Subject: Cs₂Cu₃SnF₁₀.₈N₁.₂ ML-estimated bulk modulus B
Hi, the value is 55 GPa.

The ML-estimated fundamental band gap of LiBiSe₂ is 0.26 eV.

Regarding GaP₀.₇₁Sb₀.₂₉, its ML-estimated band gap is 1.68 eV.

In what follows, the ML-estimated band gap E_g of Rb₂NaInCl₆ is taken as 4.6 eV.

K₂RbY₃Hf₂S₁₀ is characterized by a room-temperature ML-estimated rigidity of 26.7 gigapascals.

One useful number: WNbV has an ML-estimated bulk modulus of 257 GPa.

Quick answer: Cu0.1Ni0.9O has a room-temperature ML-estimated E_g of 3.3 electron volts.

In contrast, SrSbRuO₆ has an ML-estimated Young's modulus of 100 GPa.